Output of a DFT surrogate for possibly hypothetical materials

ML-r²SCAN gives a neutral Ca vacancy in Ca2Zn4InGa3 (space group P-4m2) (Ca-rich) a formation energy of 3.15 eV.

ML-r²SCAN predicts that a neutral aluminum monovacancy (VAl) in Al1 Sc1 (space group P6/mmm, #191) (aluminum chemical potential at its upper limit) has a formation energy of 2.08 eV.

ML-r²SCAN+rVV10 with HSE06 band edges predicts that Fm-3m Au(100) on F-43m ScCrAs(110), fit 2 (remark: this method failed a lab check) has an electron barrier of 0.81 eV.

an ML model of the study of a defect (r²SCAN, against HSE06's band edges) predicts that gallium at the hafnium position (GaHf) in Hf1 Pb1 S3 (space group Pnma, #62) (remark: further charges may be stable) has a defect's formation energy in mid-gap, under the growth that favours it of 0.72 eV.

ML-r²SCAN predicts that CrPd5Ag2 (space group I4/mmm) has an estimated band gap of 0.00 eV.

ML-r²SCAN with HSE06 band edges predicts that a nitrogen monovacancy (VN) in C₁₀H₁₆N₄O₇Zn (space group P1̄, #2) (under the most favorable growth conditions for the defect) (remark: further charges may be stable) has a formation energy with Fermi level in mid gap of 1.85 eV.

ML-r²SCAN+rVV10 predicts that an As1 Ca1 La1 S1(112̄0) slab (space group R3m, #160) has an ionization potential of 4.03 eV.

ML-PBEsol gives Mg5Ni2 (space group P63/mmc) a bulk modulus of 62 GPa.

ML-r²SCAN+rVV10 gives glassy B₂O₃-La₂O₃ (49 mol% La₂O₃, balance B₂O₃) (remark: a learned potential made the glass) a density of 4.83 g/cm³.

ML-r²SCAN gives a Co18 Mo6 S2 Se22 Tl1(010) slab (space group Cmmm, #65) a surface energy of 0.09 J/m².

ML-r²SCAN+rVV10 predicts that Br1 I1 Sr1 (space group P4/nmm, #129) has a formation energy of -2.21 eV per atom.

ML-r²SCAN gives a Cs14 Ge4 Sb1 Te16(54̄1̄3) slab (space group R3̄, #148) an ionization potential of 3.36 eV.